Neural-network predictions (not calculations).

We ran ML-r2SCAN+rVV10 with HSE06 band edges on ML BiOBr supported on Cu₃Au(111) (remark: this method failed a lab check) and found that its electron barrier is -0.3 eV.
We ran ML-r2SCAN+rVV10 with HSE06 band edges on ML arsenene supported on VN(100) (remark: this method failed a lab check) and found that its electron barrier is 0.3 eV.
When ML α-In₂Se₃ (tetrahedral In down) supported on PdBi₂ is calculated with ML-r2SCAN+rVV10 with HSE06 band edges (remark: this method failed a lab check), the electron barrier is 0.1 eV.
When ML PbI₂ supported on NiSi₂(110) is calculated with ML-r2SCAN+rVV10 with HSE06 band edges (remark: this method failed a lab check), the electron barrier is 0.3 eV.
When monolayer α-In2Se3 (octahedral In down) on ZrSiS is calculated with ML-r2SCAN+rVV10 with HSE06 band edges (remark: this method failed a lab check), the electron barrier is -0.2 eV.
We ran ML-r2SCAN+rVV10 with HSE06 band edges on ML ZrS₃ supported on HfTe₂ (remark: this method failed a lab check) and found that its electron barrier is 0.3 eV.
When ML ZrNCl supported on VSe₂ is calculated with ML-r2SCAN+rVV10 with HSE06 band edges (remark: this method failed a lab check), the electron barrier is 0.6 eV.
We ran ML-r2SCAN+rVV10 with HSE06 band edges on ML MoSe₂ supported on Cu₃Au(111) (remark: this method failed a lab check) and found that its electron barrier is 0.6 eV.